Estimates for ideal, clean interfaces

When C2/m Ta2Te3(20-1) on Cmcm Zr3AlN(021) is calculated with estimated r2SCAN+rVV10, the work per unit area to separate the interface into two free surfaces is 1.59 J m-2.
When Zr(0001) in contact with ZrO2(−111) (baddeleyite type) is calculated with estimated r2SCAN+rVV10 (remark: this method failed a lab check: a work of adhesion's change between two substrates), the reversible work per unit area to separate the interface into two free surfaces is 2.38 J m-2.
When Al3Sc(111) in contact with rock salt-structured NaF(110) is calculated with estimated r2SCAN+rVV10 (remark: this method failed a lab check: a work of adhesion's change between two substrates), the reversible work per unit area to separate the interface into two free surfaces is 0.66 J m-2.
When P63/mcm Sc5Si3(10-10) on Pm-3m KMgF3(110) is calculated with estimated r2SCAN+rVV10 (remark: this method failed a lab check: work of separation), the work per unit area to separate the interface into two free surfaces is 1.32 J m-2.